Estimates for ideal, clean interfaces

Task: estimate the ML-predicted r²SCAN+rVV10 result for Fm-3m HgF2 (111) on top of R-3m Al4C3 (0001).
Answer: work of separation W_sep 1.93 J/m2

Task: estimate the ML-predicted r²SCAN+rVV10 result for Al-terminated Ti2AlN (0001) (211 MAX structure) covered by Al (001) (remark: this method has passed no lab check, and failed one on pairs that react).
Answer: work of separation W_sep 2.26 J/m2

Task: estimate the ML-predicted r²SCAN+rVV10 result for Pnma LaYO3 (100) on top of Pnma SrHfO3 (001).
Answer: work of separation W_sep 2.85 J/m2

Task: estimate the ML-predicted r²SCAN+rVV10 result for C2/m TaSb2 (001) on top of I4/mcm Ba3SiO5 (110) (remark: this method failed a lab check: work of separation).
Answer: work of separation W_sep 1.89 J/m2